{"formula": "TaO2(100) [P42/mnm]/Rb2O(100) [Fm-3m] stack, coincidence cell 2", "xc": "ML-r2SCAN+rVV10 with HSE06 band edges", "remark": "this method failed a lab check", "electron injection barrier [eV]": 2.19}
{"formula": "Sr2GeSe2S2", "sg": "P21/m", "xc": "ML-r2SCAN and r2SCAN+rVV10", "low-frequency dielectric constant": 13.1}
{"formula": "HgPd8K3", "sg": "P4/ncc", "xc": "ML-r2SCAN", "resistivity ρ at 300 K [micro-ohm cm]": 32.7}
{"formula": "GaN channel with an a-N0.7Hf0.3O2.35 dielectric", "xc": "ML-r2SCAN with hybrid band edges", "remark": "a learned potential made the glass; this method failed a lab check", "CBO (N0.7Hf0.3O2.35 relative to GaN) [eV]": 2.23}
{"formula": "P2NbO7F(1 0 0)", "sg": "Cmmm", "case": "from the bulk band edges", "xc": "ML-HSE06", "E_vac − E_VBM [eV]": 9.78}
{"formula": "AlGaSb (87.5% Al)/CdSe interface grown on CdSe(110)", "xc": "ML-HSE06 + SOC", "remark": "this method failed a lab check", "ΔE_c (CdSe relative to Al0.875Ga0.125Sb) [eV]": -1.22}
{"formula": "CuZrHf", "sg": "C2/m", "xc": "ML-r2SCAN", "resistivity ρ at 300 K [micro-ohm cm]": 53}
{"formula": "Mg3TeS2", "sg": "Fdd2", "case": "substitutional Li on the Mg site (Li_{Mg}), in the growth environment that most promotes this defect", "xc": "ML-r2SCAN+rVV10 with HSE06 band edges", "remark": "further charges may be stable", "formation energy (E_F = E_g/2) [eV]": 0.50}
{"formula": "NbNi3/AlP(001)", "xc": "ML-r2SCAN", "specific interface energy γ_i [J m⁻²]": 0.85}
{"formula": "film of LiBr(110) [Fm-3m] on BaTiO3(010) [Amm2], coincidence cell 2", "xc": "ML-r2SCAN+rVV10 with HSE06 band edges", "ΔE_v (LiBr relative to BaTiO3) [eV]": 0.42}
{"formula": "a-SiO2/a-HfO2 heterostructure with a ternary oxide interlayer of 50 cation% Ca and 50 cation% Sn", "xc": "ML-r2SCAN", "remark": "a learned potential made the glass; this method failed a lab check; the HfO2 is largely crystalline", "threshold voltage shift ΔV_th [V]": -0.467}
{"formula": "Pb2Zn9ScMg5", "sg": "R-3c", "xc": "ML-PBEsol", "E_f [eV/atom]": -0.10}
{"formula": "VRb2O3F", "sg": "Pmmn", "xc": "ML-HSE06", "predicted energy gap [eV]": 4.78}
{"formula": "ZnMg2O4", "sg": "P42/mnm", "case": "vacancy-mediated O self-diffusion, ion charge: -2, path: the easiest", "xc": "ML-HSE06 on a learned potential's paths", "migration barrier [eV]": 1.00}
{"formula": "bilayer WS2", "xc": "ML-r2SCAN+rVV10", "remark": "this method failed a lab check", "reversible work of separation per unit interface area [J m⁻²]": 0.344}
{"formula": "CaP2O6", "sg": "Cc", "xc": "ML-r2SCAN", "E_f [eV/atom]": -2.71}
{"formula": "tephroite (Mn2SiO4)", "case": "neutral O vacancy defect (Vac_{O}), μ_O at the O-rich limit", "xc": "ML-r2SCAN+U", "energy of formation [eV]": 5.76}
{"formula": "PtCuLa2O6", "sg": "C2/m", "xc": "ML-r2SCAN", "electron effective mass m* [m_0]": 4.2}
{"formula": "amorphous In2O3-Ga2O3-SnO2 (molar ratio 43.6:27.4:29.1)", "xc": "ML-r2SCAN+rVV10", "remark": "a learned potential made the glass", "E_form [eV/atom]": -1.84}
{"formula": "Tl2SbAsO6", "sg": "R3", "xc": "ML-r2SCAN+rVV10", "modulus of rigidity (G) [GPa]": 23.0}
{"formula": "Ca5Au2 on InAs(001)", "xc": "ML-r2SCAN", "specific interface energy γ_i [J m⁻²]": -1.56}
{"formula": "TaN(10-10) [P-6m2]/KNbO3(010) [Amm2] stack", "xc": "ML-r2SCAN+rVV10 with HSE06 band edges", "remark": "this method failed a lab check", "electron injection barrier [eV]": -0.21}
{"formula": "amorphous Ga35As24Se41", "xc": "ML-HSE06", "remark": "a learned potential made the glass", "predicted band gap (tail states excluded) [eV]": 2.28}
{"formula": "1L-Bi2Se3 supported on Co(0001)", "xc": "ML-r2SCAN+rVV10 with HSE06 band edges", "remark": "this method failed a lab check", "electron injection barrier [eV]": -0.80}